Estimated by a model fitted to DFT

ML-r2SCAN+rVV10 predicts that cubic BaMoO3(100)/trigonal CaMg2Sb2(0001) (remark: this method failed a lab check: work of separation) has a work of separation of 1.46 J/m².
ML-r2SCAN+rVV10 gives Pnnm Pd2B(110) on R-3m BaSiF6(11-20) (remark: this method failed a lab check: work of separation) a work of separation of 0.39 J/m².
ML-r2SCAN+rVV10 predicts that hexagonal niobium diselenide (0001)/tetragonal Zr2Ni(211) has a work of separation of 2.69 J/m².
ML-r2SCAN+rVV10 gives tungsten(110) (Im-3m)/tetragonal Zr3Si(110) a work of separation of 4.61 J/m².